Predictions of a model fitted to DFT for known or invented materials (not simulated directly):

compound & space group & system & functional & formation energy E_f [eV] \\
\hline
Na2YNbO6 & P21/c & neutral O vacancy, O-rich & ML-r²SCAN & 0.30 \\